All values below are estimates from a machine-learned model of what the named method would give, not calculations or measurements. Some random noise has been added.

For the S_O–H_O center in quartz (silica) (P3_221), the ML-HSE06 binding energy (positive if they attract) (between neutral defects) is 0.4 eV.
If you need the binding energy of the complex (positive = bound) for neutral defects for the Te_N-As_Si complex in β-Si3N4 (P6_3/m), ML-HSE06 gives about 1.8 eV.
Evaluating the binding energy (positive if they attract) (between neutral defects) for the F–F complex (FO–FO) in MgO (magnesium monoxide) with ML-HSE06 gives 0.40 eV.
For a complex of C on the N site and vanadium on the Al site in aluminum nitride, we find the ML-HSE06 pairing energy (neutral defects, energy released on pairing) to be 5.2 eV.
Entry for the complex formed by nickel replacing strontium and yttrium replacing strontium (Ni$_\text{Sr}$–Y$_\text{Sr}$) in tetragonal SrTiO$_3$: ML-HSE06 binding energy (positive if they attract) (between neutral defects) = 0.2 eV.
Entry for a Zn–Pd defect pair (Znᵢ–Pd_Ti) in anatase titanium(IV) oxide (I4₁/amd): ML-HSE06 E_bind (energy cost of separating the pair) for neutral defects = 3.6 eV.
ML-HSE06 predicts the pair binding energy for neutral pair from neutral constituents (positive means attraction) for vanadium on In's site next to Zr on Ga's site in InGaZnO4 (P2/m, an ordered alloy) to be about 0.77 eV.
System: Re on Zr's site next to interstitial H in ZrSiO4 (I41/amd); functional: ML-HSE06; pair binding energy (neutral pair from neutral constituents, positive means attraction): 4.03 eV.
Modelling Cl in an interstitial position paired with Cl incorporated on the O sublattice in cassiterite (tin(IV) oxide) with ML-HSE06, one finds that the pair binding energy (neutral pair from neutral constituents, > 0 is attractive) is 1.7 eV.
